Compound; Symmetry; Case; Functional; Result
rhombohedral Zn4In7SbTe12; R3; -; ML-r2SCAN meta-GGA; shear modulus 13.9 GPa
body-centered cubic Mo; -; isolated Si solute atom; ML-r2SCAN meta-GGA; heat of solution from its element -0.54 eV